Predictions of a model fitted to DFT for possibly hypothetical materials (not first-principles results):

## Ba2Li2Tb2Te3Se3 (space group Cmcm)
ML-r2SCAN and r2SCAN+rVV10 results
high-frequency dielectric constant: 6.31

## cubic Ba1 O4 Y2 (space group Fd-3m, No. 227)
ML-DFT-r2SCAN results
r2SCAN-calculated ε_inf: 3.64

## trigonal Al1 O6 Pa1 Pd1 (space group P312, No. 149)
ML-r2SCAN and HSE06 results
high-frequency dielectric constant: 5.51

## monoclinic Ba2 In1 O9 V3 (space group Cm, No. 8)
ML-DFT-HSE06 results
high-frequency dielectric constant: 5.35

## orthorhombic Cu1 Lu1 S4 U1 (space group Imma, No. 74)
ML-DFT-HSE06 results
high-frequency dielectric constant: 6.61

## orthorhombic Ba1 Ge3 O10 Pr2 (space group Cmcm, No. 63)
ML-DFT-r2SCAN results
high-frequency dielectric constant: 3.72

## tetragonal Al4 As4 Pt1 Zn1 (space group I-4, No. 82)
ML-DFT-r2SCAN results
r2SCAN-calculated ε_inf: 14.4

## orthorhombic K1 La1 Li1 S4 Y1 (space group F222, No. 22)
ML-DFT-HSE06 results
high-frequency dielectric constant: 4.65

## trigonal Br3 Cl3 Pu1 Rb2 (space group P321, No. 150)
ML-DFT-HSE06 results
high-frequency dielectric constant: 2.96

## monoclinic Fe1 Ho1 O3 (space group C2/m, No. 12)
ML-DFT-r2SCAN results
r2SCAN-calculated ε_inf: 5.14

## VSb3(PO4)6 (space group Cc)
ML-DFT-HSE06 results
high-frequency dielectric constant: 2.78

## cubic Cr1 Cs2 F6 Na1 (space group Fm-3m, No. 225)
ML-r2SCAN+U and HSE06 results
high-frequency dielectric constant: 2.27

## orthorhombic As2 Cd1 Ga1 S1 Si1 (space group C2221, No. 20)
ML-r2SCANh results
high-frequency dielectric constant: 8.5

## Sr2CoO2F2 (space group I4/mmm)
ML-DFT-HSE06 results
high-frequency dielectric constant: 3.15

## rhombohedral Al3 La11 O26 Rb12 (space group R3, No. 146)
ML-DFT-r2SCAN results
r2SCAN-calculated ε_inf: 3.81

## tetragonal Ba5 Fe4 O21 Y8 (space group I4/m, No. 87)
ML-DFT-HSE06 results
high-frequency dielectric constant: 4.18